Surrogate-model predictions

* La(001) on Ti-terminated Ti5Si3(0001): surrogate r2SCAN+rVV10 (remark: this method has passed no lab check, and failed one on pairs that react) ideal work of separation 2.49 J m⁻²
* FeNi3(111) [Pm-3m]/C(100) [Fd-3m] interface: surrogate r2SCAN+rVV10 (remark: this method failed a lab check: work of separation) ideal work of separation 4.1 J m⁻²
* V2AlC(0001) [P63/mmc]/Ni3Sn4(100) [C2/m] interface: surrogate r2SCAN+rVV10 ideal work of separation 3.82 J m⁻²
* LaSe(100) [Fm-3m]/ScF3(110) [Pm-3m] interface: surrogate r2SCAN+rVV10 (remark: this method failed a lab check: work of separation) ideal work of separation 0.75 J m⁻²